Machine-learning estimates for possibly hypothetical materials (not calculations)

Within ML-r2SCAN+rVV10 shifted to the HSE06 gap, ordered CsNaTe0.5Se0.5 (P4mm) is found to have a refractive index at 589 nm (E ⊥ c) of 2.14. Within ML-r²SCAN, Ga6Rh5Sn (Immm) is found to have a C33 of 231 GPa.